Estimated by a model fitted to DFT

With surrogate r²SCAN+rVV10, we obtain for Imma BaAg2(112) on Pm-3m TbZn(100) a work of separation of 1.89 J/m².

With surrogate r²SCAN+rVV10, we obtain for cubic ScPt3(111) on rhombohedral La4Ti3O12(0001) (remark: this method failed a lab check: work of separation) a work of separation of 1.84 J/m².

Calculations on trigonal Ge2Sb2Te5(0001) on cubic ZnS(110) with surrogate r²SCAN+rVV10 yield a work of separation of 0.27 J/m².

Calculations on Pnma TaVO5(100) on P42/mnm MgF2(101) with surrogate r²SCAN+rVV10 yield a work of separation of 0.31 J/m².

With surrogate r²SCAN+rVV10, we obtain for C15 NdMg2(111) on body-centered tetragonal In(101) a work of separation of 1.86 J/m².

With surrogate r²SCAN+rVV10, we obtain for orthorhombic RuB2(110) on cubic YPt3(100) a work of separation of 4.07 J/m².

Calculations on trigonal TiTe2(0001) on tetragonal MnIr(112) with surrogate r²SCAN+rVV10 yield a work of separation of 1.52 J/m².

With surrogate r²SCAN+rVV10, we obtain for rhombohedral BaSiF6(11-20) on rhombohedral RbDyO2(0001) a work of separation of 0.27 J/m².

Calculations on a film of Ir(111) on B-terminated Mo2B(001) with surrogate r²SCAN+rVV10 (remark: this method has passed no lab check, and failed one on pairs that react) yield a work of separation of 4.8 J/m².

With surrogate r²SCAN+rVV10, we obtain for Pm-3m YZn(100) on Cmc21 Y3GaO6(110) (remark: this method failed a lab check: work of separation) a work of separation of 1.54 J/m².

Calculations on rhombohedral PdCoO2(0001) on C15 YPt2(111) with surrogate r²SCAN+rVV10 yield a work of separation of 5.22 J/m².

Calculations on rhombohedral LaCuO3(01-12) on tetragonal Cr5B3(001) with surrogate r²SCAN+rVV10 yield a work of separation of 6.87 J/m².

Calculations on Pm-3m ScPt3(100) on P-6m2 NbN(10-10) with surrogate r²SCAN+rVV10 yield a work of separation of 3.41 J/m².

With surrogate r²SCAN+rVV10, we obtain for CsCl-type YbPd(111) on 4H-CdBr2(0001) (remark: this method failed a lab check: work of separation) a work of separation of 0.65 J/m².

Calculations on a film of Cr(110) on corundum-type Ga2O3(11−20) with surrogate r²SCAN+rVV10 (remark: this method failed a lab check: a work of adhesion's change between two substrates) yield a work of separation of 2.76 J/m².

With surrogate r²SCAN+rVV10, we obtain for body-centered tetragonal In(001) on fcc Pd(100) a work of separation of 3.49 J/m².